Approximate values from a learned model (not calculations)

| crystal | symmetry | case | theory | remark | result |
|---|---|---|---|---|---|
| AlAs<sub>2</sub>Li<sub>3</sub> | Ibam | missing As atom | ML-HSE06 | further charges may be stable | transition level ε(0/−1) measured from the VBM 1.6 eV |
| Ho2CoSi2 | C2/m | - | ML-r²SCAN | - | bare plasma frequency ω<sub>pl</sub> 2.0 eV |
| Ge2Pt3P | P4332 | (100) surface | ML-RPBE | - | RPBE E<sub>ad</sub>(OH) -0.2 eV |
| PtS<sub>4</sub>Se<sub>4</sub>Sn<sub>3</sub> (01-18) | R-3m | - | ML-r²SCAN+rVV10 | - | IP 5.8 eV |
| monolayer MoS2 on Cu(100) | - | - | ML-r²SCAN+rVV10 | - | W<sub>ad</sub> (unrelaxed) 1.1 J m-2 |
| O<sub>7</sub>Si<sub>2</sub>Tl<sub>2</sub> | Fd-3m | - | ML-DD-RSH-CAM with spin-orbit coupling | - | predicted E<sub>gap</sub> 2.6 eV |
| Cu<sub>3</sub>NaO<sub>4</sub> (11-1) | P-1 | - | ML-r²SCAN | - | WF 5.1 eV |
| Al<sub>2</sub>O<sub>7</sub>Si<sub>2</sub> | C2/m | native O interstitial | ML-DD-RSH-CAM | further charges may be stable | transition level ε(0/−1) measured from the VBM 4.7 eV |
| CrNpO<sub>6</sub>Pb | P-31c | - | ML-r²SCAN | - | formation enthalpy -2.4 eV/atom |
| interface between Nb<sub>3</sub>Os and AlGaAs<sub>2</sub>(001) | - | - | ML-r²SCAN | - | interface energy 0.9 J m-2 |
| GeMgO<sub>14</sub>Te<sub>3</sub>Zn<sub>2</sub> (10-11) | R32 | - | ML-r²SCAN | - | IP 7.3 eV |
| As<sub>8</sub>Be<sub>7</sub>Mg<sub>5</sub> | P3m1 | S replacing As | ML-HSE06 | further charges may be stable | transition level ε(+1/0) measured from the VBM 1.2 eV |
| amorphous HfO<sub>2</sub> with a crystalline VWN<sub>2</sub> metal gate | - | - | ML-r²SCAN | a learned potential made the glass; this method failed a lab check | WF_eff 3.9 eV |
| Co<sub>2</sub>Fe<sub>2</sub>RhTe<sub>3</sub> | P4/mnc | - | ML-r²SCAN | - | formation enthalpy 0.0 eV/atom |
| ZnSeTe (Te fraction 0.125)–ZnSeTe (Te fraction 0.0625) heterointerface, strained to GaAs (110) | - | - | ML-HSE06+SOC | this method failed a lab check | CBO (ZnSe<sub>0.9375</sub>Te<sub>0.0625</sub> relative to ZnSe<sub>0.875</sub>Te<sub>0.125</sub>) 0.0 eV |
| amorphous Si56Sr28Mg16 oxynitride with 48% N | - | - | ML-r²SCAN | a learned potential made the glass | static dielectric constant 10 |
| cubic BaF<sub>2</sub>(110) on top of NbScO<sub>4</sub>(001) (P-1) [baddeleyite (001)] | - | - | ML-r²SCAN+rVV10 | this method failed a lab check | work per unit area to separate the interface into two free surfaces 0.8 J m-2 |
| Sr3SiAsSe | P-6m2 | (11-22) surface | ML-r²SCAN+rVV10 | - | surface energy γ 0.8 J m-2 |
| Al13Zn15CoRh3 | Pm | (101) surface | ML-r²SCAN | - | WF 4.3 eV |
| PdCr2Te6 | P-31m | (0001) surface | ML-r²SCAN+rVV10 | - | WF 5.2 eV |
| β-(Al<sub>0.75</sub>In<sub>0.25</sub>)<sub>2</sub>O<sub>3</sub>–β-AlGaO<sub>3</sub> heterointerface, strained to β-Al<sub>0.5</sub>Ga<sub>1.5</sub>O<sub>3</sub> (−201) | - | - | an ML model of a dielectric-dependent hybrid+SOC | this method failed a lab check | VBO (β-Al<sub>1.5</sub>In<sub>0.5</sub>O<sub>3</sub> relative to β-AlGaO<sub>3</sub>) 0.2 eV |
| BaNi2Hf2 | I4/mmm | (101) surface | ML-r²SCAN | - | WF 2.7 eV |
| CoNi<sub>2</sub>Zn | Amm2 | - | ML-r²SCAN | - | G 74 GPa |
| interface between Pd<sub>2</sub>B and In<sub>2</sub>AsP(001) | - | - | ML-r²SCAN with HSE06 band edges | this method failed a lab check | φ<sub>Bn</sub> 0.0 eV |
| Ge<sub>3</sub>NiSi<sub>4</sub> | Cc | - | ML-PBEsol | - | G 54 GPa |
| amorphous Sn64In25B11 oxide | - | - | ML-r²SCAN | a learned potential made the glass | static dielectric constant 14 |
| body-centered cubic W | - | isolated Se solute atom | ML-r²SCAN | - | heat of solution ΔH<sub>sol</sub> from the pure element 3.0 eV |
| interface between YIr<sub>2</sub> and β-Ga<sub>2</sub>O<sub>3</sub>(-201) | - | - | ML-r²SCAN | - | interface energy -1.5 J m-2 |
| GaNbO<sub>3</sub> (010) | P2<sub>1</sub>/c | - | ML-r²SCAN+U | - | IP 5.4 eV |
| Br<sub>3</sub>MnTl | Pnma | - | ML-r²SCAN+U+rVV10 and HSE06 | - | high-frequency relative permittivity 4.4 |
| amorphous Si67Sc33 oxynitride with 11% N | - | - | an ML model of a learned potential | - | density ρ 2.8 g cm⁻³ |
| CaH<sub>2</sub>NaO<sub>12</sub>P<sub>3</sub>Zn<sub>2</sub> | C2/c | - | ML-r²SCAN+U and HSE06 | - | ε(0) 8 |